These calculated values have been blurred a little, so none is exact

Task: estimate the approximate HSE06 result for a single Zn vacancy paired with Mg on the Zn sublattice at nearest-neighbour distance in wurtzite ZnO.
Answer: energy of the -1/-2 transition below the conduction band bottom 1.57 eV

Q: What does approximate r2SCAN give for Cl_O bound to a nearest-neighbour O vacancy carrying total charge +3 in SrTiO3 [I4/mcm] (tetragonal) (remark: The guest and the vacancy have formal charges of one sign, so they may repel, and be kept together only by the definition)?
A: The rate-limiting migration barrier (in all three dimensions) is 0.26 eV.

Q: What does approximate HSE06 give for Hf on Al's site next to Li on Al's site in wurtzite AlN?
A: The energy released by the reaction Hf_Al(+1) + Li_Al(-1) → Hf_Al–Li_Al(0) is 0.89 eV.

Q: What does approximate HSE06 give for a nearest-neighbor pair of Sc replacing a Hf atom and Sc on the Hf site in Hf0.5Zr0.5O2 in hafnia's polar orthorhombic form, with Hf and Zr in alternate (001) planes?
A: The binding energy (Fermi level at mid-gap) is -0.2 eV.

Q: What does approximate HSE06 give for Si on the Hf sublattice adjacent to N occupying one O site in monoclinic HfO2 (remark: N_O–Si_Hf(+5) can rearrange into a lower defect; N_O–Si_Hf(+4) has rearranged away from the named sites)?
A: The location of ε(+5/+4) above the valence band edge is 0.36 eV.

Task: estimate the approximate HSE06 result for a nearest-neighbor pair of interstitial H and Cl on the O site in cuprite Cu2O.
Answer: transition level above valence band (-1/-2) 2.13 eV

Q: What does approximate HSE06 give for the Ca monovacancy next to H at an interstitial site in alpha-CaF2 (remark: v_Ca–H_i(-3) may not be converged)?
A: The binding energy when E_F lies at the conduction band's bottom is -0.37 eV.

Q: What does approximate HSE06 give for the P-on-N substitution and C on the N sublattice on neighbouring sites in wurtzite GaN (remark: the host may rearrange around C_N(+3))?
A: The binding energy of the pair in charge state +3 is 1 eV.

Task: estimate the approximate HSE06 result for Hf migration by the interstitial mechanism in Y2O3 [Ia-3] (bixbyite, charge +2).
Answer: migration energy (in all three dimensions) 1.86 eV

Q: What does approximate HSE06 give for a nearest-neighbor pair of a Li interstitial and substitutional Ga on the Si sublattice in diamond cubic Si [Fd-3m]?
A: The neutral binding energy is 1.94 eV.

Q: What does approximate HSE06 give for Si substituting for La adjacent to a vacancy left by a missing La atom in hexagonal La2O3 (remark: the host may rearrange around Si_La–v_La(+1); Si_La–v_La can rearrange into a lower defect)?
A: The ε(+1/-2) referenced to the valence band edge is 1.3 eV.

Q: What does approximate HSE06 give for chlorine substituting for sulfur paired with a V_S vacancy in molybdenite (MoS2) [P63/mmc]?
A: The thermodynamic charge transition level (0/-1) from the valence band is 0.82 eV.

Task: estimate the approximate HSE06 result for the 1NN complex of a vacancy left by a missing Ge atom with a vacant O site in quartz-type GeO2 (remark: the host may rearrange around v_Ge–v_O(0); v_Ge–v_O(0) may not be converged; v_Ge–v_O can rearrange into a lower defect).
Answer: ε(+1/0) above the valence band maximum 2.08 eV

Q: What does approximate HSE06 give for F at an interstitial site as a nearest neighbour of a vacant Si site in 4H-SiC [P63mc] (remark: v_Si–F_i(+1) can rearrange into a lower defect; v_Si–F_i can rearrange into a lower defect; v_Si can rearrange into a lower defect)?
A: The energy released by the reaction v_Si(0) + F_i(+1) → v_Si–F_i(+1) is 3.49 eV.

Q: What does approximate HSE06 give for a nearest-neighbor pair of a vacant indium site and zinc at an indium site in zinc-blende InP (remark: Zn_In–v_In(0) can rearrange into a lower defect; the host may rearrange around Zn_In–v_In(0); Zn_In–v_In can rearrange into a lower defect; v_In(0) can rearrange into a lower defect; the host may rearrange around v_In(0); v_In can rearrange into a lower defect)?
A: The pair binding energy (Zn_In(-1) + v_In(0) + h⁺ → Zn_In–v_In(0)) is 2.23 eV.

Task: estimate the approximate r2SCAN result for interstitially diffusing Co in the 0 charge state in BN [F-43m] (zinc-blende, unpaired electrons: 1).
Answer: migration energy (in all three dimensions) 0.61 eV

Task: estimate the approximate r2SCAN result for vacancy-mediated C_O (V_O partner) in charge state 0 in Al2O3 (θ-phase) (remark: r2SCAN's barrier changed by +0.39 eV from the smaller supercell to the larger, so it may not be converged in the cell's size).
Answer: migration barrier (along [0 1 0]) 3.33 eV

Task: estimate the approximate HSE06 result for As at a site normally held by Te paired with substitutional P on the Te site at nearest-neighbour distance in zinc-blende CdTe (remark: the host may rearrange around As_Te(+1); the host may rearrange around P_Te(+1)).
Answer: binding energy of the pair in charge state +2 0.67 eV

Q: What does approximate HSE06 give for Li on Mg's site next to a vacancy of Mg in B1 MgO?
A: The binding energy in the neutral charge state is 1.27 eV.

Q: What does approximate HSE06 give for a nearest-neighbor pair of Ga substituting for Zr and substitutional Al on the Zr sublattice in monoclinic ZrO2?
A: The binding energy (positive if they attract) (Al_Zr(-1) + Ga_Zr(-1) → Al_Zr–Ga_Zr(-2)) is -0.06 eV.

Task: estimate the approximate HSE06 result for Mg on Ga's site next to O on P's site in cubic GaP.
Answer: defect-pair binding energy for Mg_Ga(-1) + O_P(+1) → Mg_Ga–O_P(0) 1.35 eV

Task: estimate the approximate HSE06 result for P on C's site next to interstitial H in C [Fd-3m] (remark: P_C–H_i(+2) is lower with its parts further apart).
Answer: thermodynamic charge transition level (+2/+1) from the valence band 0.85 eV

Q: What does approximate HSE06 give for an empty Ga lattice site next to the Mg-on-Ga substitution in β-Ga2O3 (remark: Mg_Ga–v_Ga(-4) may not be converged; Mg_Ga–v_Ga can rearrange into a lower defect; v_Ga can rearrange into a lower defect)?
A: The complex binding energy, Mg_Ga(-1) + v_Ga(-3) → Mg_Ga–v_Ga(-4) is -1.15 eV.

Q: What does approximate HSE06 give for Hf on Si's site next to P on Si's site in β-Si3N4 [P63/m] (remark: some electrons of Hf_Si–P_Si(-5) may be the host's own; Hf_Si–P_Si(-5) may not be converged)?
A: The E(-3/-5) − E_VBM is 5.45 eV.